Surrogate-model predictions

- AlN (#186), migration of the Ni$_\text{Al}$–V$_\text{Al}$ pair, wurtzite, -2 charge state: estimated DFT-r2SCAN migration barrier 2.69 eV
- monoclinic HfO2 (P21/c), Be on Hf's site next to C on O's site: ML-estimated DFT-HSE06 binding energy (positive if they attract) (Fermi level at mid-gap) 4.56 eV
- CuAu-type InGaAs$_{2}$, Mo$_\text{Ga}$–B$_\text{In}$, an ordered alloy: estimated DFT-HSE06 binding energy (positive if they attract) (B_In(0) + Mo_Ga(0) → B_In–Mo_Ga(0)) 0.08 eV
- zincite (ZnO), P$_\text{O}$–P$_\text{O}$: surrogate DFT-HSE06 binding energy (positive if they attract) (P_O(-1) + P_O(-1) → P_O–P_O(-2)) -0.17 eV
- α-Al2O3 (R-3c), Ge on Al's site next to interstitial N: estimated DFT-HSE06 (remark: shallow levels aren't counted) transition level above valence band (+3/+2) 1 eV
- quartz (SiO$_{2}$) (#154), K$_\text{i}$–Ca$_\text{Si}$: ML-predicted DFT-HSE06 binding energy (positive if they attract) (Fermi level at the valence band's top) 0.12 eV
- HfSiO$_{4}$ (#141), Pd$_\text{i}$ migration, zircon-type, +3 charge state: surrogate DFT-r2SCAN migration barrier 0.93 eV
- diamond cubic Si (#227), Na$_\text{i}$–Co$_\text{i}$: ML-DFT-HSE06 binding energy (positive if they attract) (between neutral defects) 0.23 eV
- InGaZnO$_{4}$ (#10), W$_\text{Ga}$–F$_\text{O}$, an ordered alloy: ML-predicted DFT-HSE06 (remark: shallow levels aren't counted) transition level above valence band (+4/+3) 1.66 eV
- rutile (TiO$_{2}$), K$_\text{i}$–Ca$_\text{Ti}$: ML-DFT-HSE06 binding energy (positive if they attract) (Ca_Ti(0) + K_i(+1) → Ca_Ti–K_i(+1)) 0.21 eV
- zinc-blende GaAs, Na$_\text{Ga}$–Be$_\text{Ga}$: ML-predicted DFT-HSE06 binding energy (positive if they attract) (Be_Ga(-1) + Na_Ga(0) → Be_Ga–Na_Ga(-1)) 0.27 eV
- zinc-blende SiGe (F-43m), Sb on Si's site next to interstitial H, an ordered alloy: ML-DFT-HSE06 binding energy (positive if they attract) (Fermi level at the valence band's top) -0.32 eV
- ZrSiO$_{4}$ (#141), Te$_\text{O}$–Ga$_\text{Zr}$: ML-predicted DFT-HSE06 (remark: shallow levels aren't counted) transition level above valence band (-1/-3) 6.16 eV
- h-BN (P63/mmc), K on B's site next to a vacancy of B: surrogate DFT-HSE06 binding energy (positive if they attract) (K_B(-2) + v_B(-2) → K_B–v_B(-4)) 0.31 eV
- CaF2 (Fm-3m), Pt migration by the interstitial mechanism, fluorite-type, charge 0: ML-predicted DFT-HSE06 migration barrier 1.19 eV
- zinc-blende CdTe, Re$_\text{Cd}$–Cl$_\text{Te}$: surrogate DFT-HSE06 binding energy (positive if they attract) (Cl_Te(+1) + Re_Cd(0) + e⁻ → Cl_Te–Re_Cd(0)) 0.45 eV